Calculated results with some random noise added

Compound; System; Method; Transition level ε(+/2-) measured from the VBM [eV]
ferroelectric orthorhombic HfO2; C_O-Si_Hf pair; approximate HSE06; 3.57